Within ML-r²SCAN, Co3Cr on amorphous HfO2 with 7 O/nm² between them (remark: a learned potential made the glass; this method failed a lab check) is found to have an eWF of 5.08 eV.